# Surrogate-model predictions for real and hypothetical materials

Nd4AsTe3 (#65) by ML-r2SCAN+rVV10 -> elastic shear modulus 34.9 GPa
LaNiP (#194) by ML-r2SCAN, quasi-harmonic to first order -> average linear CTE at 300 K (r2SCAN) 10.3 ×10⁻⁶ K⁻¹
C16H13NO4 (#2) by ML-r2SCAN (remark: without LO-TO splitting) -> highest optical phonon frequency at Γ 3194 cm^-1
Y3WO6 (#148), neutral V_Y defect, Y-rich chemical potentials by ML-r2SCAN+U -> defect formation energy 6.00 eV